Rough figures, taken from calculations and perturbed at random

| Crystal | System | Theory | Pair binding energy for (Ti(Hf)–V(O))⁺ formed from Ti(Hf)⁻ + V(O)²⁺ (positive means attraction) [eV] |
|---|---|---|---|
| ferroelectric orthorhombic HfO₂ | titanium substituting for hafnium adjacent to the oxygen vacancy | approximate HSE06 | 0.87 |